Machine-learning estimates for known or invented materials:

ML-r2SCANh run on Ga32BiAs8P23 in Pmn21 finished: predicted E_g = 1.72 eV
ML-DFT (r2SCAN) run on Au6Zr10SeS in P-6m2 finished: predicted E_g = 0.00 eV